# A fitted model's guesses for possibly hypothetical materials

Formula; Space group; Theory; Universal anisotropy index
Na₅GdMo₄O₁₆; I4₁/a; ML-r2SCAN; 0.131
Ag₄MgSi₂S₇; Cc; ML-r2SCAN; 0.50
Sc5IrAu4; P4/mmm; ML-r2SCAN; 0.59
yttrium monoxide; Pmmn; ML-r2SCAN; 1.21
Sr5Mg4Sc4Ag4Pd; P2/m; ML-r2SCAN; 1.23
HfNiZn; P-62m; ML-r2SCAN; 1.26
BaGaGeMoRh₅; Amm2; ML-r2SCAN; 0.89
BaRaHoB₂ClO₆; P2₁/m; ML-r2SCAN; 1.26
YFeP; P6₃/mmc; ML-r2SCAN; 0.32
Yb₂InCu₄Ni₄Se; P2/m; ML-r2SCAN; 0.31
YNiCo₂C; P4/mmm; ML-r2SCAN; 0.68
Si₃Rh₂Ir₃; Immm; ML-r2SCAN; 0.66